Approximate values from a learned model for known or invented materials.

| Compound | Symmetry | Theory | Shear modulus [GPa] |
|---|---|---|---|
| AuCLa₄Te₂ | R-3m, rhombohedral | ML-r2SCAN meta-GGA | 26.6 |
| zirconium aluminum germanide (Zr₂AlGe₃) | Amm2, orthorhombic | ML-r2SCAN meta-GGA | 83 |
| Co₃Cu₄Sn₂Rh₃ intermetallic | C2/m, monoclinic | ML-r2SCAN meta-GGA | 61 |
| AsC₃Mg | I4₁, tetragonal | ML-r2SCAN+rVV10 | 43.2 |
| calcium zinc indium oxide (Ca₇ZnIn₁₆O₃₂) | P-43m, cubic | ML-r2SCAN meta-GGA | 42.4 |
| CrCoPt₂ intermetallic | P4/mmm, tetragonal | ML-r2SCAN meta-GGA | 112 |
| Al₂MnS₃Se | P1, triclinic | ML-r2SCAN+rVV10 | 23.5 |
| Ta₂Ti₂NbZn₇ intermetallic | R-3m, rhombohedral | ML-r2SCAN meta-GGA | 89 |